Properties predicted by machine learning for possibly hypothetical materials:

## CuInTe2 (110) [I-42d] on top of Ca4Bi2O (001) [I4/mmm]
ML-r²SCAN+rVV10 with HSE06 band edges results
valence-band offset (CuInTe2 minus Ca4Bi2O): -0.57 eV

## Pt2CuZn8 in P21
ML-r2SCAN results
plasma energy: 5.72 eV

## Ti2ScGe2 in P4/mbm, (211) surface
ML-RPBE results
ΔE_Cl (RPBE): -2.59 eV

## CrNi6Te in P4/mmm
ML-r2SCAN results
plasma energy: 2.82 eV